* monoclinic Ba5CaTe4O18 (space group C2): ML-HSE06 hybrid DFT predicted band gap 4.36 eV
* single-layer palladium disulfide/tungsten disilicide (110) interface: ML-r²SCAN+rVV10 unrelaxed separation energy per unit area 1.85 J/m²
* interface between tantalum(110) and orthorhombic perovskite-type lanthanum indate (010): ML-r²SCAN+rVV10 with HSE06 band edges barrier height ΦBn 0.92 eV
* CsLuCaCl6 (space group P-31c): ML-r²SCAN+rVV10 heat of formation -2.65 eV/atom
* orthorhombic BaIn4Ga2 (space group Cmmm): ML-r2SCAN meta-GGA intraband plasma frequency 5.50 eV
* rhombohedral rubidium nickel fluoride (RbNiF3) (space group R-3c): ML-r²SCAN+U (remark: without LO-TO splitting) highest-frequency Γ mode without LO–TO splitting 473 1/cm
* tetragonal AcTaO4 (space group I4_1/a), H at an interstitial site (H(i)), at the defect's most favorable μ limit: ML-r²SCAN with HSE06 band edges (remark: further charges may be stable) defect formation enthalpy with the Fermi energy at midgap 1.20 eV
* triclinic Mo2WSe6 (space group P1), Se/Mo site exchange, charge: 0: ML-r²SCAN+rVV10 close anti-site pair energy 6.60 eV
* orthorhombic Nb2VO6 (space group Pbcn): ML-r²SCAN+U, with HSE06's ε∞ total (electronic + ionic) dielectric constant 24.2
* (31-1)-oriented monoclinic Sr3CdO4 surface (space group C2/m): ML-r2SCAN meta-GGA E_vac − E_VBM 3.92 eV
* β-Ga1.75In0.25O3/β-Al0.25In0.5Ga1.25O3 heterojunction, strained to β-Al1.25In0.25Ga0.5O3 (001): an ML model of a dielectric-dependent hybrid + spin-orbit coupling (remark: this method failed a lab check) conduction band step from β-In0.25Ga1.75O3 to β-Al0.25In0.5Ga1.25O3 -0.04 eV
* tetragonal WTaC2 (space group I4_1/amd): ML-r2SCAN meta-GGA bulk resistivity at room temperature 27.4 μΩ·cm
* rhombohedral AgY2AsTe2 (space group R-3m): ML-r²SCAN+rVV10, quasi-harmonic to first order αV/3 at 300 K (r2SCAN) 14.1 ×10⁻⁶ K⁻¹
* Ru with V in solid solution (550 K): ML-r2SCAN meta-GGA GB segregation free energy -0.18 eV
* YRh2/zinc telluride (001): ML-r²SCAN with HSE06 band edges (remark: this method failed a lab check) barrier height ΦBn 0.87 eV
* K3USn2S6 (space group C2/m): ML-r²SCAN+rVV10 heat of formation -1.26 eV/atom